Surrogate-model predictions

Crystal & Theory & Remark & Work of separation W$_{sep}$ [J/m^2] \\
\hline
P6$_3$/mmc Ti$_3$Al(20$\bar{2}$1)/R$\bar{3}$m CuRhO$_2$(11$\bar{2}$0) & estimated r2SCAN+rVV10 & this method failed a lab check: work of separation & 5.7 \\
P6$_3$/mmc Co(10$\bar{1}$1)/P4$_2$/mnm ZnF$_2$(110) & estimated r2SCAN+rVV10 & this method failed a lab check: work of separation & 0.8 \\